Neural-network predictions for possibly hypothetical materials (not calculations):

LaSn2BiO7 (space group P4/n), Tm on Sn's site by ML-HSE06 hybrid DFT (remark: further charges may be stable; 4f levels left out) → E(+/0) - E_VBM 0.45 eV
Ca2BiF (space group P2_1/c, monoclinic), yttrium incorporated on the bismuth sublattice (YBi) by ML-HSE06 hybrid DFT (remark: further charges may be stable) → E(+/0) - E_VBM 0.67 eV
Ca2MgWO6 (space group I4/m, tetragonal), vacant oxygen site (VO) by ML-r²SCAN with HSE06 band edges (remark: further charges may be stable) → E(+/0) - E_VBM 4.12 eV
Na2Zn2NiH6 (space group Pnma), H vacancy by ML-DD-RSH-CAM (remark: further charges may be stable) → E(+/0) - E_VBM 1.45 eV
Li2MgTiO4 (space group P2/m), interstitial O by ML-r²SCAN with HSE06 band edges (remark: further charges may be stable) → E(+/0) - E_VBM 1.12 eV
Ag2CdSnSeS3 (space group Cm, monoclinic), holmium incorporated on the cadmium sublattice (HoCd) by ML-HSE06 hybrid DFT (remark: further charges may be stable; 4f levels left out) → E(+/0) - E_VBM 1.11 eV
CuGa2AsTe2 (space group I-4m2, tetragonal), chromium incorporated on the gallium sublattice (CrGa) by ML-r²SCAN+rVV10 with HSE06 band edges (remark: further charges may be stable) → E(+/0) - E_VBM 0.02 eV
Ca2OCl2 (space group R-3m, rhombohedral), calcium interstitial (Ca_{i}) by ML-DD-RSH-CAM (remark: further charges may be stable) → E(+/0) - E_VBM 6.89 eV
Sr2AsO3N (space group Pnma, orthorhombic), vacant oxygen site (VO) by ML-DD-RSH-CAM (remark: further charges may be stable) → E(+/0) - E_VBM 2.31 eV
Zr2Pt2GaBi (space group I-42d), V on Bi's site by ML-HSE06 hybrid DFT (remark: further charges may be stable) → E(+/0) - E_VBM 0.01 eV
Sr6La3Sb3Se10O37 (space group P2_1/c, monoclinic), manganese incorporated on the antimony sublattice (MnSb) by ML-r²SCAN with HSE06 band edges (remark: further charges may be stable) → E(+/0) - E_VBM 0.99 eV
α-Li5AlO4, nitrogen incorporated on the oxygen sublattice (NO) by ML-r²SCAN with HSE06 band edges (remark: further charges may be stable) → E(+/0) - E_VBM 1.49 eV
ScOCl (space group Pmmn, orthorhombic), sulfur incorporated on the chlorine sublattice (SCl) by ML-r²SCAN+rVV10 with HSE06 band edges (remark: further charges may be stable) → E(+/0) - E_VBM 1.90 eV
Pt2SnO6 (space group C2/m), O vacancy by ML-r²SCAN+rVV10 with HSE06 band edges (remark: further charges may be stable) → E(+/0) - E_VBM 1.09 eV
Sr4Sn3O10 (space group I4/mmm, tetragonal), oxygen interstitial (O_{i}) by ML-r²SCAN with HSE06 band edges (remark: further charges may be stable) → E(+/0) - E_VBM 0.83 eV
Li3PaO4 (space group C2/c, monoclinic), oxygen interstitial (O_{i}) by ML-HSE06 hybrid DFT (remark: further charges may be stable) → E(+/0) - E_VBM 0.73 eV